# Machine-learning estimates

When the Mo_Mg + Mg_Mo antisite pair in Mg1 Mo2 O4 (space group Fd$\bar{3}$m) (charge: 0) is calculated with ML-r²SCAN+U, the total energy change on exchanging the positions of two nearby atoms is 2.10 eV.